Rough figures, taken from calculations and perturbed at random

approximate HSE06 hybrid DFT run on hafnium(IV) silicate (HfSiO4) (I4_1/amd), Hf-site La complexed with Hf-site Ti (LaHf–TiHf) finished: pairing energy (La_Hf′ + Ti_Hf′′ → (La_Hf-Ti_Hf)′′′, isolated defects minus complex) = -0.24 eV
approximate HSE06 hybrid DFT run on anatase titanium(IV) oxide, oxygen divacancy (VO–VO) finished: pairing energy (Fermi level in the middle of the gap, isolated defects minus complex) = 0.02 eV
approximate HSE06 hybrid DFT run on zinc-blende gallium monoarsenide (F-43m), Ga-site In complexed with an As monovacancy (InGa–VAs) (remark: v_As can rearrange into a lower defect) finished: pairing energy (In_Ga^× + V_As′ → (In_Ga-V_As)′, isolated defects minus complex) = 0.69 eV
approximate HSE06 hybrid DFT run on diamond cubic elemental silicon, substitutional Te dopant complexed with interstitial F (Te_Si–F_i) finished: pairing energy (neutral defects, isolated defects minus complex) = 1.59 eV
approximate HSE06 hybrid DFT run on cubic diamond (carbon), Al–vacancy pair (AlC–VC) finished: pairing energy (Fermi level at the valence band maximum, isolated defects minus complex) = 6.98 eV
approximate HSE06 hybrid DFT run on zinc-blende gallium monophosphide (F-43m), Ga-site Mg complexed with P-site N (MgGa–NP) finished: pairing energy (neutral defects, isolated defects minus complex) = 1.03 eV
approximate HSE06 hybrid DFT run on wurtzite AlN (P63mc), Be on Al's site next to Ca on Al's site (remark: the host may rearrange around Be_Al–Ca_Al(+2)) finished: pairing energy (Fermi level at the valence band maximum, isolated defects minus complex) = 1.47 eV
approximate HSE06 hybrid DFT run on monoclinic zirconium oxide, Zr-site Ga complexed with Zr-site Ge (GaZr–GeZr) finished: pairing energy (Ga_Zr′ + Ge_Zr′′ → (Ga_Zr-Ge_Zr)′′′, isolated defects minus complex) = -0.21 eV
approximate HSE06 hybrid DFT run on m-hafnium dioxide, Hf-site Mg complexed with Hf-site Zr (MgHf–ZrHf) finished: pairing energy (Fermi level in the middle of the gap, isolated defects minus complex) = -0.11 eV
approximate HSE06 hybrid DFT run on 4H-SiC (P63mc), Ti on Si's site next to a vacancy of C finished: pairing energy (Ti_Si^× + V_C′′ → (Ti_Si-V_C)′′, isolated defects minus complex) = 2.89 eV
approximate HSE06 hybrid DFT run on zinc-blende ZnTe, Te-site Cl complexed with Te-site N (ClTe–NTe) finished: pairing energy (Cl_Te^• + N_Te′ → (Cl_Te-N_Te)^×, isolated defects minus complex) = 0.57 eV
approximate HSE06 hybrid DFT run on InGaZnO4 (P2/m), W on In's site next to interstitial O, an ordered alloy finished: pairing energy (W_In^• + O_i^× → (W_In-O_i)^•, isolated defects minus complex) = 2.24 eV
approximate HSE06 hybrid DFT run on low quartz (silicon(IV) oxide), Si-site Al complexed with an O monovacancy (AlSi–VO) finished: pairing energy (Al_Si′ + V_O^× → (Al_Si-V_O)′, isolated defects minus complex) = 0.33 eV
approximate HSE06 hybrid DFT run on alpha-aluminium oxide, Al-site Ca complexed with Al-site Mg (CaAl–MgAl) (remark: the host may rearrange around Ca_Al–Mg_Al(+2)) finished: pairing energy (Ca_Al^• + Mg_Al^• → (Ca_Al-Mg_Al)^••, isolated defects minus complex) = 0.68 eV
approximate HSE06 hybrid DFT run on diamond-cubic Ge (Fd-3m), Si on Ge's site next to Si on Ge's site finished: pairing energy (neutral defects, isolated defects minus complex) = 0.23 eV
approximate HSE06 hybrid DFT run on CaF2 (Fm-3m), La on Ca's site next to a vacancy of Ca (remark: the host may rearrange around La_Ca–v_Ca(+1); the host may rearrange around v_Ca(0)) finished: pairing energy (La_Ca^• + V_Ca^× → (La_Ca-V_Ca)^•, isolated defects minus complex) = 0.4 eV
approximate HSE06 hybrid DFT run on sphalerite zinc monoselenide, Zn-site Li complexed with a Zn monovacancy (LiZn–VZn) (remark: Li_Zn–v_Zn can rearrange into a lower defect; the host may rearrange around v_Zn(+1)) finished: pairing energy (Li_Zn′ + V_Zn^• → (Li_Zn-V_Zn)^×, isolated defects minus complex) = 0.33 eV
approximate HSE06 hybrid DFT run on β-Si3N4 (P63/m), B on Si's site next to Ti on Si's site finished: pairing energy (B_Si′ + Ti_Si^× → (B_Si-Ti_Si)′, isolated defects minus complex) = 0.43 eV
approximate HSE06 hybrid DFT run on periclase (magnesium monoxide), O-site N complexed with an O monovacancy (NO–VO) finished: pairing energy (N_O′ + V_O^•• → (N_O-V_O)^•, isolated defects minus complex) = 0.99 eV
approximate HSE06 hybrid DFT run on monoclinic gallia, O-site N complexed with interstitial H (N_O–H_i) finished: pairing energy (Fermi level at the conduction band minimum, isolated defects minus complex) = 1.44 eV
approximate HSE06 hybrid DFT run on alpha-quartz germanium oxide, O-site N complexed with Ge-site Si (NO–SiGe) finished: pairing energy (N_O^× + Si_Ge^× → (N_O-Si_Ge)^×, isolated defects minus complex) = -0.28 eV
approximate HSE06 hybrid DFT run on rhombohedral perovskite lanthanum aluminum oxide, O-site N complexed with O-site N (NO–NO) (remark: the host may rearrange around N_O(+2)) finished: pairing energy (N_O^× + N_O^•• → (N_O-N_O)^••, isolated defects minus complex) = 3.29 eV
approximate HSE06 hybrid DFT run on h-boron nitride, B-site C complexed with B-site Si (CB–SiB) finished: pairing energy (C_B^• + Si_B^• → (C_B-Si_B)^••, isolated defects minus complex) = -0.45 eV
approximate HSE06 hybrid DFT run on bixbyite indium sesquioxide, In-site Mg complexed with In-site Zn (MgIn–ZnIn) finished: pairing energy (Fermi level in the middle of the gap, isolated defects minus complex) = 0.1 eV